Estimated by a model fitted to DFT

[surrogate r2SCAN] orthorhombic NiSi, H_i: migration barrier = 0.51 eV
[ML-estimated HSE06] sapphire (Al2O3), oxygen on the aluminum site beside a lithium atom occupying an aluminum site (remark: shallow levels aren't counted): thermodynamic -5/-6 level above the valence band = 7.42 eV
[ML-HSE06] 2H-WSe2, nearest-neighbor pair of Zr on the W site and Ti in place of one W atom: binding energy with pair and constituents neutral = 0.18 eV
[ML-estimated HSE06] 3C-SiC, Cr(Si) diffusing via V(Si) in the +1 charge state: diffusion barrier = 6.11 eV
[estimated r2SCAN] GaP (space group F-43m), Br migration by the interstitial mechanism, zinc-blende, charge +1: long-range migration barrier = 1.24 eV
[ML-HSE06] polar orthorhombic HfO2 (space group Pca21), Cd on the Hf site next to a Mg atom occupying a Hf site (remark: shallow levels aren't counted): transition level above valence band (-1/-2) = 1.4 eV
[ML-estimated HSE06] alpha-quartz SiO2 (space group P3221), V_O-H_i complex: binding energy of the pair in charge state -1 = 0.18 eV
[ML-HSE06] zinc-blende GaAs, Ga_i interstitial beside a chlorine atom at an interstitial site (remark: shallow levels aren't counted): transition level above valence band (+2/0) = 0.67 eV
[ML-predicted r2SCAN] TiO2, Te atom at an interstitial site carrying total charge +6, anatase: long-range migration barrier = 2.46 eV
[ML-r2SCAN] ZrO2 (space group P21/c), C migration by the interstitial mechanism, monoclinic, charge 0: long-range migration barrier = 2.12 eV
[estimated r2SCAN] wurtzite BeO, +1 state of the interstitial Ru atom: migration energy = 1.35 eV
[estimated HSE06] Hf0.5Zr0.5O2 in hafnia's polar orthorhombic form, with Hf and Zr in alternate (001) planes, Y occupying one Hf site and the Mn interstitial on neighbouring sites: binding energy (positive if they attract) (Y_Hf(-1) + Mn_i(-1) → Y_Hf–Mn_i(-2)) = 0.03 eV
[surrogate r2SCAN] Mo, Sc on the Mo site paired with a Mo vacancy, bcc: kinetic barrier to long-range diffusion = 1.51 eV
[estimated HSE06] wurtzite ZnO (space group P63mc), one As atom in place of a host O atom paired with La on the Zn sublattice at nearest-neighbour distance (remark: shallow levels aren't counted): transition level above valence band (+1/0) = 1.16 eV
[ML-predicted r2SCAN] fluorite CaF2, 0 state of Te_F–V_F pair: migration barrier = 2.3 eV
[estimated HSE06] c-BAs, P_As-Si_B pair: binding energy (positive if they attract) (Fermi level at the valence band's top) = 0.08 eV
[estimated HSE06] C (space group Fd-3m), nearest-neighbour pair of Ge at a site normally held by C and the C monovacancy (remark: shallow levels aren't counted): E(+1/0) − E_VBM = 0.3 eV
[surrogate HSE06] wurtzite GaN (space group P63mc), nearest-neighbor pair of a magnesium atom occupying a gallium site and lanthanum at a gallium site: binding energy (attraction positive) for La_Ga(+1) + Mg_Ga(-1) → La_Ga–Mg_Ga(0) = 0.65 eV
[ML-predicted HSE06] wurtzite AlN (space group P63mc), complex of a C_N substitution and an extra, interstitial C atom: binding energy evaluated at the conduction band's bottom = -0.59 eV
[estimated HSE06] GeO2, -1 state of diffusing P interstitials, rutile: activation energy for migration = 1.52 eV
[ML-estimated HSE06] β-Ga2O3, Cu on the Ga site paired with S at an O site (remark: shallow levels aren't counted): 0/-1 thermodynamic level (from VBM) = 2.4 eV
[ML-predicted HSE06] bixbyite Y2O3, interstitial O atom immediately neighbouring substitutional Na on the Y site (remark: shallow levels aren't counted): (-1/-2) level measured from the valence band maximum = 1.64 eV
[estimated r2SCAN] Si, Al on interstitial sites in the 0 charge state, diamond-cubic: migration barrier = 1.34 eV
[ML-HSE06] orthorhombic Si2N2O, lithium at a silicon site paired with yttrium in place of one silicon atom: binding energy with pair and constituents neutral = 1.84 eV